Neural-network predictions for possibly hypothetical materials (not calculations).

[ML-r2SCAN+rVV10 with HSE06 band edges] I41/amd CaCrO4 (101) contacted by Pmmn Ag3Sn (100) (remark: this method failed a lab check): barrier height Φ_Bn = 0.41 eV
[ML-DFT (r2SCAN)] stack with a mixed oxide of lead (50%) and praseodymium (50%) between amorphous SiO2 and amorphous HfO2 (remark: a learned potential made the glass; this method failed a lab check; the HfO2 is largely crystalline): gate threshold voltage shift = -0.793 V
[ML-DFT (r2SCAN)] La16Lu9Al3Cu4O48 (P1): G = 70 GPa
[ML-r2SCAN+rVV10] film of I41/amd Sn (101) on Pm-3m BaSnO3 (100), fit 2 (remark: this method failed a lab check): separation work = 1.18 J/m^2